All results below come from a machine-learned surrogate that estimates what the named method would give; none is a calculation or measurement. Some random noise has been added.

We consider TiO$_2$(110) (rutile type) covered first with H at 9.6 atoms per nm² and then with Ga(010) (remark: this method failed a lab check: a work of adhesion's change between two substrates), for which the surrogate r2SCAN+rVV10 film-substrate work of separation (including relaxation, with the impurity remaining on the surface where it is more stable) is about 0.6 J m-2.
In this work, the work of separation (relaxed, with the impurity staying on whichever surface gives the lower energy) for the interface between TiAl(101) and orthorhombic perovskite-structured CaZrO$_3$(001) containing C at a coverage of 2/3 ML (remark: this method failed a lab check: a work of adhesion's change between two substrates) at the surrogate r2SCAN+rVV10 level is 1.3 J m-2.
Here the E<sub>b</sub> (neutral pair from neutral constituents, positive if bound) for a pair made of the scandium vacancy and a strontium-on-scandium substitution in cubic scandium oxide (Ia-3) is given by surrogate DFT-HSE06 as about -1.47 eV.
Result for the B–Li complex (B_Cd–Li_Cd) in cubic CdTe, surrogate DFT-HSE06 level, binding energy E_b (isolated defects minus complex) for neutral pair from neutral constituents: 1.35 eV.
For reference, the surrogate DFT-HSE06 binding energy of the complex for neutral defects (energy cost of separating the pair) for interstitial platinum next to a silver atom occupying a silicon lattice site in 4H-SiC is about 4.26 eV.
The short answer is that the surrogate r2SCAN+rVV10 impurity-modified work of separation for the Rh(111)/Si$_3$N$_4$(0001) (α-silicon nitride type) interface with N at 1/3 monolayer coverage (remark: this method failed its lab check) is 2.52 J m-2.
Turning to one As atom in place of a host Si atom at the SiGe(110) face beneath a layer of TaB (remark: an idealized interface), the surrogate DFT-r2SCAN segregation energy per atom (most stable interface position minus a position inside the semiconductor) amounts to -0.51 eV.
In the surrogate DFT-HSE06 description of the Cr_i-N_Si complex in silicon-I, the binding energy of the complex for neutral defects (positive means attraction) is 1.81 eV.
Going by surrogate DFT-HSE06, the total vacancy-dopant binding energy for a monovacancy with one B and one As substituted in its first shell in Si (remark: all defects neutral) should be 2.7 eV.
The binding energy (positive if they attract) (between neutral defects) that surrogate DFT-HSE06 assigns to a nearest-neighbor Zr_Si–S_i pair in diamond cubic silicon is 2.39 eV.
The surrogate DFT-HSE06 value of the binding energy of the complex (> 0 is attractive) for neutral defects for interstitial Hf next to interstitial Pt in diamond-cubic Ge (Fd-3m) is 1.30 eV.
Q: What is the surrogate r2SCAN+rVV10 interfacial work of separation (both surfaces relaxed, impurity retained by the one that binds it more strongly) for an interface holding S at 0.14 monolayer coverage between Pt(001) and SiO$_2$(111) (α-cristobalite type) (remark: this method failed a lab check: a work of adhesion's change between two substrates)? A: about 0.4 J m-2.
Surrogate DFT-r2SCAN | one Al atom in an interstitial position at the boundary between Ge(110) and a film of TaAl$_3$ (remark: an idealized interface) | interfacial segregation energy | about -1.8 eV
For an interface between EuSi$_2$ and Si(100) containing P substituting for Si (remark: an idealized interface), we find the surrogate DFT-r2SCAN interface segregation energy (referenced to the dopant inside the semiconductor, negative if the best interface site attracts it) to be -1.8 eV.
The surrogate DFT-r2SCAN value of the relaxed film-substrate work of separation for the Au(111)-on-rhenium trioxide-structured ReO$_3$(110) interface carrying a sheet density of 1.0e15 Mn atoms per cm² (remark: not checked against measurements) is 1.8 J m-2.
For 1L MoSe$_2$ containing one N atom adsorbed on the sheet and the S_Se substitutional defect as nearest neighbours, the binding energy (drop in energy from two distant neutral defects to one neutral pair) at the surrogate DFT-HSE06 level of theory is -0.31 eV.
